Task: estimate the ML-r2SCAN with HSE06's shift result for melt-quenched amorphous aluminum hafnium oxynitride (Hf/(Al+Hf) = 0.37, N/(N+O) = 0.22) (remark: a learned potential made the glass; this method failed a lab check).
Answer: estimated Tauc gap 4.40 eV

Q: What does ML-r2SCAN+U give for SrMn2B2O7 [Cc]?
A: The hole mass is 4.7 m_e.